Surrogate-model predictions

* monoclinic HfO₂, complex formed by a native oxygen interstitial and hafnium-site magnesium: surrogate DFT-HSE06 pairing energy for Mg_Hf²⁻ + Oᵢ²⁻ → (Mg_Hf-Oᵢ)⁴⁻ (> 0 is attractive) -0.52 eV
* 3C-SiC (space group F4̄3m), complex formed by silicon-site scandium and silicon-site oxygen: estimated DFT-HSE06 pairing energy for O_Si²⁺ + Sc_Si⁻ → (O_Si-Sc_Si)⁺ (> 0 is attractive) 1.72 eV
* GaN (gallium nitride), complex formed by gallium-site lanthanum and gallium-site iron: estimated DFT-HSE06 pairing energy for Fe_Ga⁻ + La_Ga⁰ → (Fe_Ga-La_Ga)⁻ (> 0 is attractive) 0.18 eV
* Si, complex formed by the nickel interstitial and a substitutional platinum dopant: surrogate DFT-HSE06 pairing energy for n-type limit, EF = Ec (> 0 is attractive) 0.55 eV
* α-Al₂O₃, complex formed by the chromium interstitial and aluminum-site germanium: ML-DFT-HSE06 pairing energy for Ge_Al⁺ + Crᵢ⁰ → (Ge_Al-Crᵢ)⁺ (> 0 is attractive) 0.71 eV